{"compound": "Sr2Be3ZnSi6N12", "space_group": "P21/c", "method": "an ML model of an optimally tuned hybrid with spin-orbit coupling", "estimated band gap E_g [eV]": 5.73}
{"compound": "Y4GaN5", "space_group": "P21/c", "system": "(11-1) surface", "method": "ML-DFT-r2SCAN", "surface formation energy [J m⁻²]": 1.19}
{"compound": "HgCdTe2 (001) (P-4m2) [zincblende (100)]/CuInS2 (103) (I-42d) interface", "method": "ML-r2SCAN+rVV10", "remark": "this method failed a lab check", "ideal work of separation [J m⁻²]": 0.48}
{"compound": "intermetallic NiCu5", "space_group": "P-3m1, trigonal", "system": "(11-20) slab", "method": "ML-DFT-r2SCAN", "E_vac − E_F [eV]": 4.75}
{"compound": "bischofite (MgCl2·6H2O)", "method": "ML-r2SCAN and r2SCAN+rVV10", "static dielectric constant κ": 5.46}
{"compound": "barium indium gallium oxide Ba2InGaO5", "space_group": "P-3m1, trigonal", "method": "ML-DD-RSH-CAM with spin-orbit coupling", "estimated band gap E_g [eV]": 4.32}
{"compound": "yttrium cobalt silicide Y2Co2Si", "space_group": "Cmmm, orthorhombic", "method": "ML-DFT-r2SCAN", "bulk modulus K [GPa]": 88}
{"compound": "non-crystalline germanium-antimony-selenium-sulfur (5 at.% Ge, 38 at.% Sb, 51 at.% Se and 6 at.% S)", "method": "ML-r2SCAN+D3", "remark": "a learned potential made the glass", "estimated E_g excluding tail states [eV]": 1.54}
{"compound": "non-crystalline Zn25.2Ga13.7W3.8O57.3", "method": "ML-r2SCAN+rVV10", "remark": "a learned potential made the glass", "density [g/cc]": 5.67}
{"compound": "non-crystalline (Hf0.67Si0.22Zr0.11)O2", "method": "ML-r2SCAN+rVV10", "remark": "a learned potential made the glass", "modulus of elasticity [GPa]": 126}
{"compound": "W (110) (Im-3m)/RbNdS2 (0001) (R-3m) interface, coincidence cell 2", "method": "ML-r2SCAN+rVV10", "remark": "this method failed a lab check", "ideal work of separation [J m⁻²]": 0.32}
{"compound": "Sr3MgZn4Cu2Pd", "space_group": "R3m", "method": "ML-DFT-r2SCAN", "ΔH_f [eV per atom]": -0.24}
{"compound": "intermetallic TaSn", "space_group": "P4/nmm, tetragonal", "method": "ML-DFT-r2SCAN", "ω_p [eV]": 4.35}
{"compound": "Ni2P–Si (111) interface", "method": "ML-r2SCAN with HSE06 band edges", "remark": "this method failed a lab check", "electron barrier height [eV]": 0.54}
{"compound": "Tb3ONTe2", "space_group": "C2/m, monoclinic", "system": "point defect Te_N, defect formation energy minimized over growth conditions", "method": "ML-r2SCAN with HSE06 band edges", "remark": "further charges may be stable", "ΔH_f (E_F = E_VBM + E_g/2) [eV]": 1.98}
{"compound": "Y4Zr3Se6O6", "space_group": "P1", "method": "ML-DFT-r2SCAN", "r2SCAN-calculated ε_inf": 6.81}
{"compound": "sodium calcium mercury iodide Na2CaHgI6", "space_group": "P21, monoclinic", "method": "ML-DFT-r2SCAN", "remark": "without LO-TO splitting", "highest optical phonon frequency at Γ [cm-1]": 196}
{"compound": "La4O4Se3 (100) (Amm2) covered by LaN (100) (Fm-3m)", "method": "ML-r2SCAN+rVV10 with HSE06 band edges", "VBO (LaN − La4O4Se3) [eV]": 1.04}
{"compound": "non-crystalline B26Sn9.8Si1.9O62.3", "method": "ML-r2SCAN with HSE06's shift", "remark": "a learned potential made the glass; this method failed a lab check", "estimated Tauc band gap [eV]": 4.57}
{"compound": "non-crystalline La20.3Si15.9Ti4.5O35.6N23.7", "method": "ML-DFT-r2SCAN", "remark": "a learned potential made the glass", "formation energy E_f [eV per atom]": -2.57}
{"compound": "thallium thulium zirconium selenide TlTmZrSe4", "space_group": "P-1, triclinic", "method": "ML-DFT-HSE06", "remark": "4f levels left out", "estimated band gap E_g [eV]": 1.51}
{"compound": "sodium scandium nitride NaSc6N2", "space_group": "P3, trigonal", "system": "(0001) slab", "method": "ML-DFT (LDA)", "E_vac − E_F [eV]": 3.56}
{"compound": "La2SiO5 (100) covered by Os (0001)", "method": "ML-r2SCAN+rVV10", "remark": "this method failed a lab check", "ideal work of separation [J m⁻²]": 1.10}
{"compound": "non-crystalline aluminum-hydrogen (81 at.% Al and 19 at.% H, density 2.226 g/cm³)", "method": "ML-DFT-r2SCAN", "remark": "a learned potential made the glass", "static k value": 14.9}